# Neural-network predictions

We ran ML-r²SCAN with HSE06 band edges on OsB2/Si(111), with segregated O (remark: this method failed a lab check) and found that its electron barrier is 0.6 eV.
When TiRu/4H-SiC(0001) is calculated with ML-r²SCAN with HSE06 band edges (remark: this method failed a lab check), the electron barrier is 1.3 eV.
We ran ML-r²SCAN with HSE06 band edges on NbN/GaAs(100) (remark: this method failed a lab check) and found that its electron barrier is 0.8 eV.
We ran ML-r²SCAN with HSE06 band edges on Ru/GaN(0001) (remark: this method failed a lab check) and found that its electron barrier is 1.8 eV.
We ran ML-r²SCAN with HSE06 band edges on Mo2N/diamond(100) (remark: this method failed a lab check) and found that its electron barrier is 4.3 eV.
When IrSn on AlAs(001) is calculated with ML-r²SCAN with HSE06 band edges (remark: this method failed a lab check), the electron barrier is 0.9 eV.
We ran ML-r²SCAN with HSE06 band edges on VSb2/BeTe(001) (remark: this method failed a lab check) and found that its electron barrier is 1.9 eV.
We ran ML-r²SCAN with HSE06 band edges on TiPt8 on InAlAs2(110) (remark: this method failed a lab check) and found that its electron barrier is 0.6 eV.
We ran ML-r²SCAN with HSE06 band edges on FeGe/H-terminated diamond(111) (remark: this method failed a lab check) and found that its electron barrier is 4.8 eV.
When Hf3Rh5/Ge(110) is calculated with ML-r²SCAN with HSE06 band edges (remark: this method failed a lab check), the electron barrier is 0.6 eV.
We ran ML-r²SCAN with HSE06 band edges on NbPd3 on 6H-SiC(000-1) (remark: this method failed a lab check) and found that its electron barrier is 1.0 eV.
When Ti2Pd3 on Si(110), with segregated Ge is calculated with ML-r²SCAN with HSE06 band edges (remark: this method failed a lab check), the electron barrier is 0.5 eV.
When V3Pt/AlGaAs2(110) is calculated with ML-r²SCAN with HSE06 band edges (remark: this method failed a lab check), the electron barrier is 0.8 eV.
When Co2Si/AlGaN2(0001) is calculated with ML-r²SCAN with HSE06 band edges (remark: this method failed a lab check), the electron barrier is 1.8 eV.
We ran ML-r²SCAN with HSE06 band edges on NiBi2/AlGaSb2(001) (remark: this method failed a lab check) and found that its electron barrier is 0.5 eV.
We ran ML-r²SCAN with HSE06 band edges on SrSi/ZnSe(110) (remark: this method failed a lab check) and found that its electron barrier is 0.4 eV.
We ran ML-r²SCAN with HSE06 band edges on PtAl2/Ge(110) (remark: this method failed a lab check) and found that its electron barrier is 0.6 eV.
When Zr3Si2/N-terminated diamond(100) is calculated with ML-r²SCAN with HSE06 band edges (remark: this method failed a lab check), the electron barrier is 3.5 eV.
When ScPd3/AlAs(110) is calculated with ML-r²SCAN with HSE06 band edges (remark: this method failed a lab check), the electron barrier is 0.8 eV.
We ran ML-r²SCAN with HSE06 band edges on ZrIr2/c-BN(001) (remark: this method failed a lab check) and found that its electron barrier is 3.7 eV.
When Ta/β-Ga2O3(-201) is calculated with ML-r²SCAN with HSE06 band edges (remark: this method failed a lab check), the electron barrier is -0.2 eV.
We ran ML-r²SCAN with HSE06 band edges on MoNi4/Si(110) (remark: this method failed a lab check) and found that its electron barrier is 0.6 eV.
We ran ML-r²SCAN with HSE06 band edges on Er5Si3/Ge(110) (remark: this method failed a lab check; 4f levels left out) and found that its electron barrier is 0.5 eV.
We ran ML-r²SCAN with HSE06 band edges on PtSn2/ZnS(001) (remark: this method failed a lab check) and found that its electron barrier is 1.6 eV.
We ran ML-r²SCAN with HSE06 band edges on Ti3Cu4/4H-SiC(000-1) (remark: this method failed a lab check) and found that its electron barrier is 1.1 eV.
When TaPt3 on BAs(110) is calculated with ML-r²SCAN with HSE06 band edges (remark: this method failed a lab check), the electron barrier is 1.5 eV.
When YPt2 on Si(110), with segregated Se is calculated with ML-r²SCAN with HSE06 band edges (remark: this method failed a lab check), the electron barrier is 0.5 eV.
When V2Ga5/GaN(10-10) is calculated with ML-r²SCAN with HSE06 band edges (remark: this method failed a lab check), the electron barrier is 0.9 eV.
When AuCu on N-terminated diamond(001) is calculated with ML-r²SCAN with HSE06 band edges (remark: this method failed a lab check), the electron barrier is 3.3 eV.
When WC/N-terminated diamond(111) is calculated with ML-r²SCAN with HSE06 band edges (remark: this method failed a lab check), the electron barrier is 1.5 eV.
When ZrH/AlAs(001) is calculated with ML-r²SCAN with HSE06 band edges (remark: this method failed a lab check), the electron barrier is 0.6 eV.
When CoSi2 on 6H-SiC(000-1) is calculated with ML-r²SCAN with HSE06 band edges (remark: this method failed a lab check), the electron barrier is 1.1 eV.